Approximate values from a learned model for possibly hypothetical materials (not simulated directly)

We ran ML-r2SCAN+rVV10 on a neutral missing sulfur atom in trigonal YV6As9Au3S8 (space group P-3m1, No. 164) (sulfur chemical potential at its upper limit) and found that its formation enthalpy is 2.44 eV. When Ba2VPd4As3 (space group P-4m2) is calculated with ML-r2SCAN, the formation energy per atom is -0.77 eV atom⁻¹. We ran ML-r2SCAN on the (10-14) face of rhombohedral In2Pd3Co (space group R-3m, No. 166) and found that its E_surf is 1.28 J m⁻². When rhombohedral Mg2Cr3VO8 (space group R-3m, No. 166) is calculated with ML-r2SCAN+U and PBEsol+U, the high-frequency dielectric constant is 4.86. We ran ML-PBEsol on monoclinic La3SnMo3O7 (space group C2/c, No. 15) and found that its formation energy per atom is -2.31 eV atom⁻¹. When orthorhombic Ti3Al3CuTe12Au2 (space group C222_1, No. 20) is calculated with ML-r2SCAN+rVV10 (remark: without LO-TO splitting), the maximum zone-center phonon frequency (no LO-TO splitting) is 353 cm^-1. When CsBa7Ta4Nb4O24 (space group P4mm) is calculated with ML-PBEsol, the electron-phonon resistivity at 300 K is 15.0 μΩ cm. We ran ML-r2SCAN on a-Ga0.08Ge0.05Te0.87 (remark: a learned potential made the glass) and found that its static dielectric constant is 32.9. We ran ML-r2SCAN on a V3Rh/Cd2SeTe (110) stack and found that its interfacial energy σ is 1.24 J m⁻². When the (10-2) face of monoclinic SrZnF4 (space group P2_1/c, No. 14) is calculated with ML-r2SCAN, the ionization potential is 7.73 eV. When monoclinic Sn2Ge4O3F6 (space group C2/c, No. 15) is calculated with ML-DD-RSH-CAM with spin-orbit coupling, the estimated E_gap is 4.89 eV. We ran ML-r2SCAN on monoclinic Y2PtGe2 (space group C2/m, No. 12) and found that its formation energy per atom is -1.11 eV atom⁻¹. When orthorhombic In2SnO5 (space group Pnma, No. 62) is calculated with ML-r2SCAN, the bulk modulus B is 172 GPa. When an Os (0001) coating on Mg-terminated KMgF3 (001) is calculated with ML-r2SCAN+rVV10 (remark: this method failed a lab check), the W_sep is 0.56 J m⁻². We ran an ML model of the study of a defect (r2SCAN+rVV10, against HSE06's band edges, with one trapped carrier's self-interaction removed) on a tellurium-on-iodine substitution in orthorhombic Ge3I4Br2 (space group Fdd2, No. 43) (remark: further charges may be stable) and found that its energy of formation of the defect with the Fermi energy at the gap centre, in the growth limit that favours it is 0.01 eV. When LaAu4Al8Si (space group P4mm) is calculated with ML-r2SCAN, the modulus of rigidity is 54 GPa. When monoclinic SrZr2F10 (space group C2/c, No. 15) is calculated with ML-r2SCAN, the high-frequency dielectric constant is 2.24. We ran ML-r2SCAN+U on 6H-A phase of Ba3NiSb2O9 and found that its modulus of rigidity is 56 GPa. We ran ML-r2SCAN on the (110) face of orthorhombic Fe3BeB3 (space group Cmcm, No. 63) and found that its vacuum work function is 4.72 eV. When tetragonal Li2Hf8MgTiO20 (space group P-4m2, No. 115) is calculated with ML-HSE06, the estimated E_gap is 4.85 eV. When largely disordered BeHf on amorphous Al2O3 is calculated with ML-r2SCAN (remark: a learned potential made the glass), the unrelaxed Wad is 4.11 J m⁻². We ran ML-r2SCAN on monoclinic Cr2CoP3 (space group Pm, No. 6) and found that its Drude plasma energy ħΩ_p is 2.21 eV. When YSn2Si6O (space group R-3m) (temperature: 300) is calculated with ML-r2SCAN, the directionally averaged lattice thermal conductivity κl at 300 K for a monoisotopic composition (Peierls–Boltzmann equation, r2SCAN) is 16.7 W m-1 K-1. We ran ML-r2SCAN+rVV10 on the P–Se antisite pair in monoclinic CsCuPSe3 (space group P2_1/c, No. 14) (charge: 0) and found that its site-exchange energy for two neighboring atoms is 2.69 eV.